{"formula": "Ag2ZnTiS4 (silver zinc titanium sulfide)", "sg": "#121", "xc": "ML-DFT-r2SCAN", "predicted gap slope with log volume [eV]": 0.09}
{"formula": "MgZn2(AsO4)2", "sg": "#2", "xc": "ML-DFT-r2SCAN", "predicted gap slope with log volume [eV]": -2.18}
{"formula": "SrP2Se3S3", "sg": "#146", "xc": "ML-r²SCAN+rVV10", "predicted gap slope with log volume [eV]": 1.53}
{"formula": "C14H8PtFeN7", "sg": "C2/m", "xc": "ML-r²SCAN+rVV10", "predicted gap slope with log volume [eV]": 0.06}
{"formula": "Pd3Cr4O12 (palladium chromium oxide)", "sg": "#148", "xc": "ML-r²SCAN+U", "predicted gap slope with log volume [eV]": -0.32}
{"formula": "AgTiS(AsS4)", "sg": "#15", "xc": "ML-DFT-r2SCAN", "predicted gap slope with log volume [eV]": 1.64}
{"formula": "BaSn2(BO3)2", "sg": "#70", "xc": "ML-DFT-r2SCAN", "predicted gap slope with log volume [eV]": 4.03}
{"formula": "MnFeBr6", "sg": "C2/c", "xc": "ML-r²SCAN+U+rVV10", "predicted gap slope with log volume [eV]": 0.99}
{"formula": "Sr2MnZrO6 (strontium manganese zirconium oxide)", "sg": "#225", "xc": "ML-r²SCAN+U", "predicted gap slope with log volume [eV]": -7.67}
{"formula": "Cs3NiHP2O8", "sg": "#12", "xc": "ML-DFT-r2SCAN", "predicted gap slope with log volume [eV]": -1.77}
{"formula": "Sr2Ru2F7 (strontium ruthenium fluoride)", "sg": "#12", "xc": "ML-DFT-r2SCAN", "predicted gap slope with log volume [eV]": 0.16}
{"formula": "KFe2F10 (potassium iron fluoride)", "sg": "#7", "xc": "ML-r²SCAN+U", "predicted gap slope with log volume [eV]": 0.25}
{"formula": "BiNi2VN4 (bismuth nickel vanadium nitride)", "sg": "#31", "xc": "ML-DFT-r2SCAN", "predicted gap slope with log volume [eV]": 0.98}
{"formula": "RbCrI3 (rubidium chromium iodide)", "sg": "#60", "xc": "ML-r²SCAN+U+rVV10", "predicted gap slope with log volume [eV]": 1.78}
{"formula": "CaY6Tm2Cd3Se12O4", "sg": "#148", "xc": "ML-r²SCAN+U", "remark": "4f levels left out", "predicted gap slope with log volume [eV]": 0.59}
{"formula": "NbS4 (niobium sulfide)", "sg": "#15", "xc": "ML-r²SCAN+rVV10", "predicted gap slope with log volume [eV]": 3.42}
{"formula": "Ga2SnS4", "sg": "C2/m", "xc": "ML-r²SCAN+rVV10", "predicted gap slope with log volume [eV]": 2.52}
{"formula": "Ge10H18N2Sb2", "sg": "#2", "xc": "ML-r²SCAN+rVV10", "predicted gap slope with log volume [eV]": 1.49}
{"formula": "BaCaInAgS4", "sg": "#12", "xc": "ML-DFT-r2SCAN", "predicted gap slope with log volume [eV]": -0.02}
{"formula": "K2ScF5 (potassium scandium fluoride)", "sg": "#62", "xc": "ML-DFT-r2SCAN", "predicted gap slope with log volume [eV]": -1.33}
{"formula": "Ba2CdSn2O7 (barium cadmium tin oxide)", "sg": "#139", "xc": "ML-DFT-r2SCAN", "predicted gap slope with log volume [eV]": -9.38}
{"formula": "Sc2GeS4", "sg": "#227", "xc": "ML-r²SCAN+rVV10", "predicted gap slope with log volume [eV]": 4.34}
{"formula": "ScMoN2", "sg": "P63mc", "xc": "ML-DFT-r2SCAN", "predicted gap slope with log volume [eV]": 1.27}
{"formula": "MnNiTe2P2S2", "sg": "#1", "xc": "ML-DFT-r2SCAN", "predicted gap slope with log volume [eV]": 2.61}
{"formula": "Zn2Mo2O5Br2", "sg": "#81", "xc": "ML-DFT-r2SCAN", "predicted gap slope with log volume [eV]": -0.07}
{"formula": "RbAlCl4 (rubidium aluminum chloride)", "sg": "#62", "xc": "ML-r²SCAN+rVV10", "predicted gap slope with log volume [eV]": -1.92}
{"formula": "KPSe3F6", "sg": "#12", "xc": "ML-r²SCAN+rVV10", "predicted gap slope with log volume [eV]": 0.23}
{"formula": "Mn2ZrSe4 (manganese zirconium selenide)", "sg": "#91", "xc": "ML-DFT-r2SCAN", "predicted gap slope with log volume [eV]": 3.30}
{"formula": "Ag2BiYS4 (silver bismuth yttrium sulfide)", "sg": "#10", "xc": "ML-DFT-r2SCAN", "predicted gap slope with log volume [eV]": 2.26}
{"formula": "Ca2BiPO6", "sg": "Cmc21", "xc": "ML-DFT-r2SCAN", "predicted gap slope with log volume [eV]": -0.85}
{"formula": "SrAgGaF6 (strontium silver gallium fluoride)", "sg": "#149", "xc": "ML-DFT-r2SCAN", "predicted gap slope with log volume [eV]": 0.38}
{"formula": "SrBiO3 (strontium bismuth oxide)", "sg": "#146", "xc": "ML-DFT-r2SCAN", "predicted gap slope with log volume [eV]": -2.03}